A fitted model's guesses for known or invented materials (not calculations):

At the ML-r2SCAN+rVV10 level, Rb6Sc2In5S8 [Pmmm] shows an estimated band gap of 0.00 eV.

At the ML-r2SCAN+rVV10 level, C₃H₇N₃O₃S [No. 204] shows an estimated band gap of 4.36 eV.

At the ML-r2SCANh level, Mg₁₂SrZn₂₃O₃₆ [No. 8] shows an estimated band gap of 2.98 eV.

According to ML-r2SCANh, Cs8Be2In8Ge7O31 [P-4] has an estimated band gap of 2.86 eV.